Neural-network predictions for known or invented materials:

When glassy SiLaON (26.8 at.% Si, 9.9 at.% La, 53.2 at.% O and 10.1 at.% N) is calculated with ML-DFT-HSE06 (remark: a learned potential made the glass), the estimated electronic gap counting tail states is 4.76 eV. When glassy Ga–Ge–Te–Se (7 at.% Ga, 11 at.% Ge, 70 at.% Te and 12 at.% Se) is calculated with ML-DFT-HSE06 (remark: a learned potential made the glass), the estimated gap without tail states is 1.33 eV. We ran ML-DFT-r2SCAN on glassy aluminum silicon magnesium oxide (Si/(Al+Si+Mg) = 0.26, Mg/(Al+Si+Mg) = 0.09) (remark: a learned potential made the glass) and found that its estimated electronic gap counting tail states is 4.25 eV. When glassy silicon aluminum lanthanum oxide (Al/(Si+Al+La) = 0.25, La/(Si+Al+La) = 0.05) is calculated with ML-DFT-r2SCAN (remark: a learned potential made the glass), the estimated electronic gap counting tail states is 4.46 eV. We ran ML-DFT-HSE06 on glassy SiSrON (28.2 at.% Si, 9.9 at.% Sr, 53.3 at.% O and 8.7 at.% N) (remark: a learned potential made the glass) and found that its estimated electronic gap counting tail states is 4.58 eV. We ran ML-DFT-HSE06 on glassy aluminum magnesium silicon oxide (Mg/(Al+Mg+Si) = 0.22, Si/(Al+Mg+Si) = 0.18) (remark: a learned potential made the glass) and found that its estimated electronic gap counting tail states is 5.17 eV. When glassy Si–As–Te–Se (23 at.% Si, 9 at.% As, 39 at.% Te and 29 at.% Se) is calculated with ML-DFT-HSE06 (remark: a learned potential made the glass), the estimated gap without tail states is 1.94 eV. We ran ML-DFT-HSE06 on amorphous La55Al23Si22 oxide (remark: a learned potential made the glass) and found that its estimated electronic gap counting tail states is 5.40 eV. We ran ML-r2SCAN+D3 on amorphous Ge33Si25Se35S7 (remark: a learned potential made the glass) and found that its estimated gap without tail states is 1.49 eV. We ran ML-DFT-HSE06 on amorphous Si91Mo9 oxide (remark: a learned potential made the glass) and found that its estimated electronic gap counting tail states is 5.25 eV. We ran ML-DFT-HSE06 on glassy Si–S (31 at.% Si and 69 at.% S) (remark: a learned potential made the glass) and found that its estimated gap without tail states is 3.87 eV. When amorphous Ga19Se81 is calculated with ML-DFT-HSE06 (remark: a learned potential made the glass), the estimated gap without tail states is 1.84 eV. We ran ML-DFT-HSE06 on glassy Si–As–Te (18 at.% Si, 19 at.% As and 63 at.% Te) (remark: a learned potential made the glass) and found that its estimated gap without tail states is 1.54 eV. We ran ML-DFT-HSE06 on glassy aluminum tantalum oxide (Ta/(Al+Ta) = 0.41) (remark: a learned potential made the glass) and found that its estimated electronic gap counting tail states is 4.94 eV. We ran ML-r2SCAN+D3 on glassy Ge–Te–Se (19 at.% Ge, 34 at.% Te and 47 at.% Se) (remark: a learned potential made the glass) and found that its estimated gap without tail states is 1.32 eV. We ran ML-DFT-HSE06 on glassy SiMgScON (20.2 at.% Si, 19.8 at.% Mg, 3 at.% Sc, 41.6 at.% O and 15.4 at.% N) (remark: a learned potential made the glass) and found that its estimated electronic gap counting tail states is 4.28 eV. When glassy Ge–Te–Se (26 at.% Ge, 9 at.% Te and 65 at.% Se) is calculated with ML-r2SCAN+D3 (remark: a learned potential made the glass), the estimated gap without tail states is 1.63 eV. We ran ML-DFT-HSE06 on amorphous Si53Al34La13 oxide (remark: a learned potential made the glass) and found that its estimated electronic gap counting tail states is 5.63 eV. When amorphous Ge33As28S39 is calculated with ML-DFT-HSE06 (remark: a learned potential made the glass), the estimated gap without tail states is 1.99 eV. We ran ML-r2SCAN+D3 on glassy Si–As–Sb–Te–S (13 at.% Si, 24 at.% As, 6 at.% Sb, 19 at.% Te and 38 at.% S) (remark: a learned potential made the glass) and found that its estimated gap without tail states is 1.66 eV. We ran ML-DFT-r2SCAN on amorphous Ge53Sr43La4 oxide (remark: a learned potential made the glass) and found that its estimated electronic gap counting tail states is 3.71 eV. When glassy tellurium yttrium strontium oxide (Y/(Te+Y+Sr) = 0.4, Sr/(Te+Y+Sr) = 0.19) is calculated with ML-DFT-r2SCAN (remark: a learned potential made the glass), the estimated electronic gap counting tail states is 3.00 eV. When glassy silicon aluminum strontium oxide (Al/(Si+Al+Sr) = 0.31, Sr/(Si+Al+Sr) = 0.29) is calculated with ML-DFT-r2SCAN (remark: a learned potential made the glass), the estimated electronic gap counting tail states is 4.29 eV. When glassy Ga–Ge–Te–Se (25 at.% Ga, 22 at.% Ge, 27 at.% Te and 26 at.% Se) is calculated with ML-DFT-HSE06 (remark: a learned potential made the glass), the estimated gap without tail states is 1.81 eV. When glassy Te–S (65 at.% Te and 35 at.% S) is calculated with ML-r2SCAN+D3 (remark: a learned potential made the glass), the estimated gap without tail states is 0.95 eV. When glassy SiLaON (33.2 at.% Si, 1.4 at.% La, 59.6 at.% O and 5.9 at.% N) is calculated with ML-DFT-HSE06 (remark: a learned potential made the glass), the estimated electronic gap counting tail states is 5.08 eV. When amorphous Se42La41Sc11Ta6 oxynitride with 6% N is calculated with ML-DFT-r2SCAN (remark: a learned potential made the glass), the estimated electronic gap counting tail states is 3.24 eV. When amorphous Ge22Se62S16 is calculated with ML-r2SCAN+D3 (remark: a learned potential made the glass), the estimated gap without tail states is 1.88 eV. When amorphous Si65La24Y11 oxide is calculated with ML-DFT-HSE06 (remark: a learned potential made the glass), the estimated electronic gap counting tail states is 5.82 eV. We ran ML-DFT-HSE06 on glassy Ga–Si–Se (6 at.% Ga, 9 at.% Si and 85 at.% Se) (remark: a learned potential made the glass) and found that its estimated gap without tail states is 2.17 eV. When glassy Ge–Te (41 at.% Ge and 59 at.% Te) is calculated with ML-DFT-HSE06 (remark: a learned potential made the glass), the estimated gap without tail states is 1.18 eV. When amorphous Si63Y31Ti6 oxynitride with 14% N is calculated with ML-DFT-HSE06 (remark: a learned potential made the glass), the estimated electronic gap counting tail states is 4.01 eV.